Surrogate-model predictions

ML-predicted r²SCAN+rVV10 predicts that cubic GaP(110) covered by perovskite GdScO₃(100) has a work of separation per unit area of 1.4 J/m^2.
ML-predicted r²SCAN+rVV10 gives Pnma PdSi(011) on Fd-3m HfMo2(110) a work of separation per unit area of 4.1 J/m^2.
ML-predicted r²SCAN+rVV10 gives Be(0001) on Ti-ended Ti5Si3(0001) (Mn5Si3 structure) (remark: this method has passed no lab check, and failed one on pairs that react) an interface separation energy of 3.1 J/m^2.
ML-predicted r²SCAN+rVV10 gives orthorhombic LaScO₃(100) covered by tetragonal InGaP₂(112) [zincblende (110)] a work of separation per unit area of 1.4 J/m^2.
ML-predicted r²SCAN+rVV10 gives hexagonal Ta₅N₆(0001) covered by CsCl-type NdCd(111) a work of separation per unit area of 3.5 J/m^2.
ML-predicted r²SCAN+rVV10 predicts that hexagonal Co(0001) covered by monoclinic Ni₃Sn₄(100) has a work of separation per unit area of 3 J/m^2.
ML-predicted r²SCAN+rVV10 gives the Rh(111)/Ru-terminated RuSi(111) interface (remark: this method has passed no lab check, and failed one on pairs that react) an interface separation energy of 4 J/m^2.
ML-predicted r²SCAN+rVV10 predicts that tetragonal SnF₄(001) covered by tetragonal Sn(110) (remark: this method failed a lab check: work of separation) has a work of separation per unit area of 0.5 J/m^2.
ML-predicted r²SCAN+rVV10 gives hexagonal NiSb(101̄0) covered by monoclinic TiO(001) a work of separation per unit area of 1.8 J/m^2.
ML-predicted r²SCAN+rVV10 predicts that orthorhombic KAuO₂(001) covered by hexagonal WS₂(0001) has a work of separation per unit area of 0.2 J/m^2.
ML-predicted r²SCAN+rVV10 predicts that cubic RbCaF₃(100) covered by orthorhombic Co₂Si(101) (remark: this method failed a lab check: work of separation) has a work of separation per unit area of 0.8 J/m^2.
ML-predicted r²SCAN+rVV10 gives tetragonal Ti₅Si₄(100) covered by 1T-PdTe₂(0001) a work of separation per unit area of 2.2 J/m^2.
ML-predicted r²SCAN+rVV10 gives cubic BaZrO₃(110) covered by tetragonal Bi₂O₂Se(103) a work of separation per unit area of 1.3 J/m^2.
ML-predicted r²SCAN+rVV10 predicts that tetragonal MoSi₂(101) covered by orthorhombic Nb₂C(100) has a work of separation per unit area of 4.1 J/m^2.
ML-predicted r²SCAN+rVV10 gives rhombohedral RbHoSe₂(101̄4) covered by fcc Th(110) (remark: this method failed a lab check: work of separation) a work of separation per unit area of 1 J/m^2.
ML-predicted r²SCAN+rVV10 gives monoclinic ZrSe₃(001) covered by cubic LaRu₂(100) (remark: this method failed a lab check: work of separation) a work of separation per unit area of 1.8 J/m^2.